# Estimates from a network trained on simulations (not first-principles results)

## Ir(111)–monolayer Bi<sub>2</sub>Te<sub>3</sub> interface
ML-r2SCAN+rVV10 with HSE06 band edges results
remark: this method failed a lab check
electron barrier: -0.59 eV

## Ag(111)–monolayer ZrS<sub>3</sub> interface
ML-r2SCAN+rVV10 with HSE06 band edges results
remark: this method failed a lab check
electron barrier: 0.04 eV

## RuO<sub>2</sub>(110)–monolayer h-BN interface
ML-r2SCAN+rVV10 with HSE06 band edges results
remark: this method failed a lab check
electron barrier: 3.92 eV

## Ir(100)–monolayer HfSe<sub>2</sub> interface
ML-r2SCAN+rVV10 with HSE06 band edges results
remark: this method failed a lab check
electron barrier: 0.46 eV

## Pb(111)–monolayer SnS interface
ML-r2SCAN+rVV10 with HSE06 band edges results
remark: this method failed a lab check
electron barrier: 0.77 eV

## PdBi<sub>2</sub>–monolayer BiOBr interface
ML-r2SCAN+rVV10 with HSE06 band edges results
remark: this method failed a lab check
electron barrier: -0.44 eV

## monolayer phosphorene on Cu(100)
ML-r2SCAN+rVV10 with HSE06 band edges results
remark: this method failed a lab check
electron barrier: 0.42 eV

## Os(0001)–monolayer PtTe<sub>2</sub> interface
ML-r2SCAN+rVV10 with HSE06 band edges results
remark: this method failed a lab check
electron barrier: 1.02 eV

## CoSi<sub>2</sub>(110)–monolayer ZrNCl interface
ML-r2SCAN+rVV10 with HSE06 band edges results
remark: this method failed a lab check
electron barrier: 0.34 eV

## TiS<sub>2</sub>–monolayer GaSe interface
ML-r2SCAN+rVV10 with HSE06 band edges results
remark: this method failed a lab check
electron barrier: 2.39 eV

## TiN(110)–monolayer Bi<sub>2</sub>Te<sub>3</sub> interface
ML-r2SCAN+rVV10 with HSE06 band edges results
remark: this method failed a lab check
electron barrier: -0.88 eV

## Sb(0001)–monolayer PtSe<sub>2</sub> interface
ML-r2SCAN+rVV10 with HSE06 band edges results
remark: this method failed a lab check
electron barrier: 0.41 eV

## TaN(100)–monolayer GaS interface
ML-r2SCAN+rVV10 with HSE06 band edges results
remark: this method failed a lab check
electron barrier: 0.68 eV

## Ni(111)–monolayer MoSi<sub>2</sub>N<sub>4</sub> interface
ML-r2SCAN+rVV10 with HSE06 band edges results
remark: this method failed a lab check
electron barrier: 0.23 eV

## Bi(01-12)–monolayer TiS<sub>3</sub> interface
ML-r2SCAN+rVV10 with HSE06 band edges results
remark: this method failed a lab check
electron barrier: 0.24 eV

## monolayer TiS3 on Pd(111)
ML-r2SCAN+rVV10 with HSE06 band edges results
remark: this method failed a lab check
electron barrier: 0.33 eV

## HfN(100)–monolayer SnS<sub>2</sub> interface
ML-r2SCAN+rVV10 with HSE06 band edges results
remark: this method failed a lab check
electron barrier: 0.20 eV

## Cu(110)–monolayer SnS<sub>2</sub> interface
ML-r2SCAN+rVV10 with HSE06 band edges results
remark: this method failed a lab check
electron barrier: 0.56 eV

## Sn(100)–monolayer BiOBr interface
ML-r2SCAN+rVV10 with HSE06 band edges results
remark: this method failed a lab check
electron barrier: -0.33 eV

## Pb(100)–monolayer MoSe<sub>2</sub> interface
ML-r2SCAN+rVV10 with HSE06 band edges results
remark: this method failed a lab check
electron barrier: 0.52 eV

## Ta(110)–monolayer PdSe<sub>2</sub> interface
ML-r2SCAN+rVV10 with HSE06 band edges results
remark: this method failed a lab check
electron barrier: 1.17 eV

## HfN(100)–monolayer GaS interface
ML-r2SCAN+rVV10 with HSE06 band edges results
remark: this method failed a lab check
electron barrier: 0.57 eV

## Au(111)–monolayer WSe<sub>2</sub> interface
ML-r2SCAN+rVV10 with HSE06 band edges results
remark: this method failed a lab check
electron barrier: 0.93 eV

## Au(111)–monolayer SnO interface
ML-r2SCAN+rVV10 with HSE06 band edges results
remark: this method failed a lab check
electron barrier: 1.49 eV

## Pd(111)–monolayer GeS interface
ML-r2SCAN+rVV10 with HSE06 band edges results
remark: this method failed a lab check
electron barrier: 1.07 eV

## Co(10-10)–monolayer PdS<sub>2</sub> interface
ML-r2SCAN+rVV10 with HSE06 band edges results
remark: this method failed a lab check
electron barrier: 0.88 eV

## Pd(100)–monolayer SnO interface
ML-r2SCAN+rVV10 with HSE06 band edges results
remark: this method failed a lab check
electron barrier: 2.08 eV

## Rh(110)–monolayer GaSe interface
ML-r2SCAN+rVV10 with HSE06 band edges results
remark: this method failed a lab check
electron barrier: 1.02 eV

## IrTe<sub>2</sub>–monolayer h-BN interface
ML-r2SCAN+rVV10 with HSE06 band edges results
remark: this method failed a lab check
electron barrier: 3.79 eV

## Cu(100)–monolayer Bi<sub>2</sub>Se<sub>3</sub> interface
ML-r2SCAN+rVV10 with HSE06 band edges results
remark: this method failed a lab check
electron barrier: -0.80 eV

## monolayer GaS on Td-WTe2
ML-r2SCAN+rVV10 with HSE06 band edges results
remark: this method failed a lab check
electron barrier: 1.09 eV

## Cu<sub>3</sub>Au(111)–monolayer MoSe<sub>2</sub> interface
ML-r2SCAN+rVV10 with HSE06 band edges results
remark: this method failed a lab check
electron barrier: 0.63 eV